Rough figures, taken from calculations and perturbed at random

Formula; Case; Functional; Energy of the +2/0 transition above the valence band top [eV]
baddeleyite-type HfO2; single H interstitial adjacent to N on the O sublattice; approximate HSE06; 1.57